Estimated by a model fitted to DFT

Crystal & Functional & Interface separation energy [J m⁻²] \\
\hline
Cu2CdSiSe4(110) grown on triclinic HfZrO4(101) [baddeleyite (-101)] & estimated r²SCAN+rVV10 & 0.56 \\